Machine-learning estimates for materials that may not exist

Mo$_{2}$LaNaO$_{8}$ (space group I$\bar{4}$, No. 82) | ML-HSE06 | refractive index 1.9